Q: What does ML-DFT (r2SCAN) give for monoclinic Al<sub>4</sub>PH<sub>3</sub>O<sub>10</sub> in C2/m?
A: The pressure coefficient of the band gap dE_g/dP is 59 meV/GPa.

Q: What does ML-r2SCAN+rVV10 give for monoclinic Pr<sub>2</sub>K<sub>4</sub>TeSe<sub>2</sub>S<sub>4</sub> in P2 (remark: 4f levels left out)?
A: The pressure coefficient of the band gap dE_g/dP is -38 meV/GPa.

Task: estimate the ML-r2SCAN+rVV10 result for orthorhombic ordered Mg<sub>0.5</sub>Cd<sub>0.5</sub>S in Pmn2<sub>1</sub>.
Answer: pressure coefficient of the band gap dE_g/dP 51 meV/GPa

Task: estimate the ML-r2SCAN+rVV10 result for tetragonal KMnP (potassium manganese phosphide) in P4/nmm.
Answer: pressure coefficient of the band gap dE_g/dP -43 meV/GPa

Q: What does ML-r2SCAN+U give for Cs2LiMn8F24 in Pmma?
A: The pressure coefficient of the band gap dE_g/dP is -35 meV/GPa.

Task: estimate the ML-DFT (r2SCAN) result for tetragonal MnPd<sub>2</sub>Cl<sub>6</sub> (manganese palladium chloride) in P4<sub>2</sub>/mnm.
Answer: pressure coefficient of the band gap dE_g/dP -40 meV/GPa

Q: What does ML-r2SCAN+rVV10 give for monoclinic Zn<sub>10</sub>H<sub>12</sub>CuN<sub>8</sub>S<sub>2</sub> in P2<sub>1</sub>/c?
A: The pressure coefficient of the band gap dE_g/dP is 24 meV/GPa.

Task: estimate the ML-r2SCAN+U result for PrI3Fe4O12 in #204 (remark: 4f levels left out).
Answer: pressure coefficient of the band gap dE_g/dP -1 meV/GPa